None of the values below was calculated or measured; each is a machine-learned estimate of what the named method would yield. Some random noise has been added.

Our ML-estimated r2SCAN estimate of the interface segregation energy for interstitial Co at the buried interface of NbS-covered Si(001) (remark: an idealized interface) is -2.07 eV.
In ML-estimated r2SCAN, the interface segregation energy (referenced to the dopant inside the semiconductor, negative if the best interface site attracts it) associated with interstitial Al at the interface that Si(111) forms with Pt (remark: an idealized interface) is -3.3 eV.
System: a single C atom replacing Si placed at the LaB₆-on-Si(001) interface (remark: an idealized interface); functional: ML-estimated r2SCAN; interfacial segregation energy (energy at the preferred interface site, taking the semiconductor interior as zero): -1.3 eV.
The entry for a single N interstitial at the Au₃Cu/Si(001) interface (remark: an idealized interface) records the ML-estimated r2SCAN segregation energy per dopant atom as about -1.25 eV.
The ML-estimated r2SCAN best-site segregation energy (interface minus semiconductor interior) for an interface between Sc₅Si₃ and SiGe(001) containing a substitutional S atom (remark: an idealized interface) is -3.85 eV.
The ML-estimated r2SCAN prediction for the segregation energy (best interface site versus semiconductor bulk, negative values favour pile-up) of one Be atom in place of a host Si atom located at the SiGe(110)/Ru₂Si (Co2Si type) boundary (remark: an idealized interface) is about -1.28 eV.
For an extra Sc atom between lattice sites in the interfacial region of TiB₂ (AlB2 type)/Si(111) (remark: an idealized interface), the ML-estimated r2SCAN solute segregation energy (energy with the dopant at its preferred interface site less that with it in the semiconductor) is about -1.7 eV.
The ML-estimated r2SCAN functional places the best-site segregation energy for the Al_Si substitutional defect at the boundary between SiGe(110) and a film of Nb₃Ge (remark: an idealized interface) at about -0.9 eV.
The ML-estimated r2SCAN result for the dopant segregation energy (positive if the dopant prefers the semiconductor interior to every interface site) of the S_i defect at an interface site in the Hf₅Si₃/Ge(001) stack (remark: an idealized interface) is about -2.1 eV.
For an interstitial Ni atom in the interfacial region of ZrSi/Si(110) (remark: an idealized interface), the energy of segregation (dopant at the optimal interface site minus dopant in the semiconductor) at the ML-estimated r2SCAN level of theory is about -1.7 eV.
The bulk-to-interface transfer energy (dopant energy at the best interface site minus that in the semiconductor) for substitutional C at the SiGe(001) face beneath a layer of VIr (relaxed from COD 2310206) (remark: an idealized interface), according to ML-estimated r2SCAN, is -0.1 eV.
Within ML-estimated r2SCAN, the segregation energy (final minus initial energy as the dopant leaves the semiconductor interior for the best interface site) for the PtSi/SiGe(110) heterointerface hosting the As_Si substitutional defect (remark: an idealized interface) comes to about -1.1 eV.
For interstitial Mo at the interface that Si(110) forms with VN (remark: an idealized interface), we find the ML-estimated r2SCAN dopant segregation energy (best interface site relative to the semiconductor interior, negative if the interface is preferred) to be about -0.5 eV.
We consider an interstitial W atom where K meets Si(111) (remark: an idealized interface), for which the ML-estimated r2SCAN dopant segregation energy (positive if the dopant prefers the semiconductor interior to every interface site) is -1.2 eV.
The value we adopt for the ML-estimated r2SCAN minimum segregation energy (interface minus semiconductor interior, at the most favourable site) of an extra Na atom between lattice sites at the Si(111) face beneath a layer of Pt₂Si (ThH2 type) (remark: an idealized interface) is about -0.97 eV.
The ML-estimated r2SCAN number for the segregation energy (dopant energy at the best interface site minus that inside the semiconductor) of the Ti interstitial at an interface site in the YCu₂ (relaxed from COD 2310298)/Ge(001) stack (remark: an idealized interface) is -2.6 eV.
